Surrogate-model predictions

α-W (110)/perovskite YScO3 (100)
functional: ML-estimated r2SCAN+rVV10
remark: this method failed a lab check: work of separation
W_sep: 2.04 J m-2

rhombohedral Ni3C (10-14)/monoclinic NbAs2 (20-1)
functional: ML-estimated r2SCAN+rVV10
W_sep: 3.28 J m-2

Pnma IrGe(001) on Pna21 ZnGeN2(010)
functional: ML-estimated r2SCAN+rVV10
remark: this method failed a lab check: work of separation
W_sep: 2.36 J m-2

α-Ti3AlC2 (0001)/trigonal CaMg2Bi2 (0001)
functional: ML-estimated r2SCAN+rVV10
remark: this method failed a lab check: work of separation
W_sep: 2.12 J m-2